Co₂As in R3m
functional: ML-OFR2
unsigned degree of spin polarisation at E_F: 1.0 %